# Values estimated by a neural network for possibly hypothetical materials

Te3SeO8 (001)/SrTiO3 (110) interface by ML-r²SCAN+rVV10 (remark: this method failed a lab check) -> W_sep 0.49 J/m2
Na3K3W2O6F6(0001) surface (R-3, rhombohedral) by ML-r²SCAN+rVV10 -> ionisation energy 6.05 eV
C10H18Cl2O2 (P21) by ML-r²SCAN+rVV10 -> formation energy -0.28 eV per atom
SiO2/HfO2 (amorphous, oxide dipole layer with Ga/Nd = 75/25) by ML-r2SCAN (remark: a learned potential made the glass; this method failed a lab check; the HfO2 is largely crystalline) -> V_th shift -0.122 V
NiAl (110)/Ba4Ta2O9 (0001) Schottky contact by ML-r²SCAN+rVV10 with HSE06 band edges (remark: this method failed a lab check) -> Schottky barrier height for electrons 4.61 eV
Mg4O3(OK)2 (P-3m1, trigonal) by ML-r2SCAN -> high-frequency dielectric constant ε_∞ 2.92
ordered CdSe0.2S0.8 (R-3m, rhombohedral) by ML-r²SCAN, without spin-orbit coupling, over all directions -> electron band mass 0.164 m₀
Ni8GePt3Ir4O32 (Pmm2), (010) surface by an ML model of the study of adsorption in HSE06+D4 (starting from r²SCAN's structures) -> E_ads of CO (HSE06+D4) -1.29 eV
cubic C (110)/Sr2Sn (001) interface by ML-r²SCAN+rVV10 (remark: this method failed a lab check) -> W_sep 2.03 J/m2
YNiIr2B2(010) surface (Cmmm, orthorhombic) by ML-r2SCAN -> H adsorption energy (r2SCAN) -0.89 eV
Ta10Al6C (P-31m, trigonal) by ML-r2SCAN -> bulk modulus K 193 GPa
glassy In0.07Ge0.18Se0.75 by ML-r²SCAN+rVV10 (remark: a learned potential made the glass) -> elastic modulus 15.7 GPa
La2Pb2O7 (Fd-3m), La and Pb on each other's sites, charge: 0 by ML-r2SCAN -> close anti-site pair energy 1.96 eV
Ba2SbO2SI(100) surface (P21/m, monoclinic) by ML-r2SCAN -> ionisation energy 5.66 eV
Sr2CaAs2 (Cmc21, orthorhombic) by ML-r²SCAN+rVV10 (remark: without LO-TO splitting) -> highest phonon wavenumber at q = 0 (without LO–TO splitting) 245 1/cm
Rh2ZnIn (Fm-3m, cubic) by ML-r2SCAN -> plasma energy ħω_p 5.76 eV
Cu(NH3)2CO3 (P21/c) by ML-r²SCAN+rVV10 -> hole effective mass 12.7 m₀
TiAl (101) coating on V-terminated VB2 (0001) by ML-r²SCAN+rVV10 (remark: this method failed a lab check) -> W_sep 4.66 J/m2
Ga2PBr3(110) surface (I-42d, tetragonal), from the bulk band edges by ML-HSE06 -> ionisation energy 7.01 eV
P2Te2O9 (Cc, monoclinic), O interstitial by ML-HSE06 (remark: further charges may be stable) -> E(1+/0) - E_VBM 0.90 eV
Cu3Au (111) coating on Y2SiO5 (−111) by ML-r²SCAN+rVV10 (remark: this method failed a lab check) -> W_sep 0.97 J/m2
FeGa3 (111) on SrBi2Ta2O9 (100) by ML-r²SCAN+rVV10 with HSE06 band edges -> VBO (FeGa3 relative to SrBi2Ta2O9) 2.58 eV
HgI2 (001)/K3As (0001) interface by ML-r²SCAN+rVV10 (remark: this method failed a lab check) -> W_sep 0.62 J/m2
Y2FeSi2 (Pmm2, orthorhombic) by ML-r2SCAN -> plasma energy ħω_p 1.69 eV
La3Pr2Al9Sn4Pd6(10-10) surface (P63/mmc, hexagonal) by ML-r²SCAN+rVV10 -> WF 3.77 eV
Pd (111)/monolayer TiS3 by ML-r²SCAN+rVV10 with HSE06 band edges (remark: this method failed a lab check) -> Schottky barrier height for electrons 0.33 eV
Ar (100) on Ga2AsP (001) [zincblende (100)] by ML-r²SCAN+rVV10 with HSE06 band edges -> VBO (Ar relative to Ga2AsP) -6.19 eV
RbMgAsCl6 (P312) by ML-r²SCAN+rVV10 -> hole effective mass 17.8 m₀
PtAu9Cu2 (P4/mmm, tetragonal) by ML-r2SCAN -> formation energy 0.00 eV per atom
Li2CaGeSe4 (I-42m, tetragonal) by ML-r2SCAN (remark: without LO-TO splitting) -> highest phonon wavenumber at q = 0 (without LO–TO splitting) 339 1/cm
TiB2 contact to 6H-SiC (0001) by ML-r²SCAN with HSE06 band edges (remark: this method failed a lab check) -> Schottky barrier height for electrons 0.59 eV
glassy Si0.58Al0.25B0.17O1.79 by ML-r²SCAN+rVV10 (remark: a learned potential made the glass) -> elastic modulus 65 GPa